Output of a DFT surrogate for materials that may not exist.

| Formula | Space group | Method | Remark | Result |
|---|---|---|---|---|
| amorphous Fe₇₄Y₁₁B₈Ni₇ alloy | - | ML-r2SCAN | a learned potential made the glass | mean nearest-neighbour bond distance 2.644 Å |
| AlCrS₃ | P3m1 | ML-r2SCAN + spin-orbit coupling | - | r2SCAN-calculated gap including spin-orbit effects 1.48 eV |